{"formula": "Rh8Co3Pt", "sg": "I4/mmm", "xc": "ML-r2SCAN", "estimated band gap [eV]": 0.00}
{"formula": "Cs2CdSe2", "sg": "P21212", "xc": "ML-r2SCAN", "static dielectric constant": 8.7}
{"formula": "Cs4PrSiTe3Se2", "sg": "C2/m", "xc": "ML-r2SCAN and r2SCAN+rVV10", "static dielectric constant": 9.0}
{"formula": "NbAl2C3", "sg": "P2_1/c", "case": "neutral Nb vacancy, niobium-rich environment", "xc": "ML-r2SCAN", "formation energy [eV]": 5.54}
{"formula": "aeschynite-type calcium metaniobate", "xc": "ML-r2SCAN", "estimated band gap [eV]": 3.65}
{"formula": "RhGa9Cu2", "sg": "Cmmm", "xc": "ML-r2SCAN", "formation energy [eV per atom]": -0.11}
{"formula": "ErYO2(SeO4)", "sg": "Pmmm", "case": "(1 0 2) facet", "xc": "ML-r2SCAN", "remark": "4f levels left out", "ionization potential [eV]": 6.95}
{"formula": "DyMn3Nb3Co17", "sg": "P-43n", "xc": "ML-r2SCAN", "remark": "4f levels left out", "estimated band gap [eV]": 0.00}